README: all listed values are machine-learned estimates of what the stated method would give and should not be cited as calculations or measurements. Some random noise has been added.

In the ML-estimated r2SCAN description of a layer of Pd(001) on a substrate of SrMoO3(110) with an amount of sulfur equivalent to 0.92 ML sandwiched between them (remark: not checked against measurements), the work of separation after relaxation is 1.67 J m-2.
For a substitutional carbon atom at the plane of contact between Hf0.6Mg0.4O1.6 and Si(100) (remark: an idealized interface; a learned potential made the glass), the dopant segregation energy (positive if the dopant prefers the semiconductor interior to every interface site) at the ML-estimated r2SCAN level of theory is about -1.0 eV.
Question: For an overlayer of Tl(0001) on Zr-terminated Zr2SnC(0001) with 8.7e14 atoms/cm² of oxygen at the buried interface (remark: not checked against measurements), what is the relaxed separation work (lower of the values for leaving the impurity on the film or on the substrate) in ML-estimated r2SCAN? Answer: 0.6 J m-2.
Applied to a Ni–La defect pair (Ni_Si–La_Si) in diamond cubic silicon, ML-estimated HSE06 gives the complex binding energy (energy released on pairing) for neutral defects as 1.51 eV.
Within the ML-estimated HSE06 approximation, the interstitial trapping energy for a single sulfur interstitial attached to a vacant site bordered by four B in substitutional positions in diamond-cubic Ge (Fd-3m) (remark: all defects neutral) takes the value about 4.2 eV.
The short answer is that the ML-estimated r2SCAN segregation energy (dopant energy at the best interface site minus that inside the semiconductor) for YPd3 on Si(100) with interstitial chromium at the interface (remark: an idealized interface) is about -1.2 eV.
Method: ML-estimated r2SCAN; property: segregation energy per atom (most stable interface position minus a position inside the semiconductor); structure: antimony at a site normally held by Si at the interface that Si(111) forms with Mo3Ge (remark: an idealized interface); value: -1.0 eV.
Next is the Sn(100)-on-CoSi2(110) interface carrying nitrogen at 1.17 monolayer coverage (remark: not checked against measurements), where ML-estimated r2SCAN puts the work of separation (relaxed, with the impurity staying on whichever surface gives the lower energy) at 0.2 J m-2.
With exchange and correlation described by ML-estimated r2SCAN, the dopant segregation energy for one magnesium atom in place of a host Si atom at the boundary between Si(100) and a film of Tl (hcp) (remark: an idealized interface) is -2.8 eV.
For aluminum on a host lattice site at the Ta2B/Si(111) interface (remark: an idealized interface), ML-estimated r2SCAN gives the bulk-to-interface segregation energy as -1.4 eV.
Q: What is the ML-estimated HSE06 binding energy (positive if they attract) (between neutral defects) for the vacancy–Cu complex (V_Sc–Cu_i) in cubic Sc2O3 (Ia-3)? A: 7.0 eV.
ML-estimated HSE06 interstitial trapping energy for the complex formed when an interstitial fluorine atom joins the Mg3V cluster in elemental silicon-I (remark: all defects neutral): about 3.67 eV.
The ML-estimated r2SCAN bulk-to-interface transfer energy (dopant energy at the best interface site minus that in the semiconductor) for gallium occupying one Si site at the interface that Si(111) forms with V3B2 (remark: an idealized interface) is -0.8 eV.
Evaluating the E_b for neutral defects (positive = bound) for a complex of an oxygen monovacancy and yttrium replacing titanium in antiferrodistortive strontium titanium trioxide with ML-estimated HSE06 gives 2.8 eV.
The ML-estimated r2SCAN data give the dopant segregation energy (positive if the dopant prefers the semiconductor interior to every interface site) for interstitial titanium at the plane of contact between HfSi and SiGe(100) (remark: an idealized interface) as -2.4 eV.
Based on ML-estimated HSE06, the binding energy (neutral pair from neutral constituents, positive if bound) for a La vacancy paired with an As dopant on a La site in hexagonal lanthana (P-3m1, no. 164) is estimated at 3.45 eV.
The energy of segregation (dopant at the optimal interface site minus dopant in the semiconductor) that ML-estimated r2SCAN assigns to substitutional boron on the Ge site at the junction of C49-TiSi2 (C49) and Ge(100) (remark: an idealized interface) is -0.7 eV.
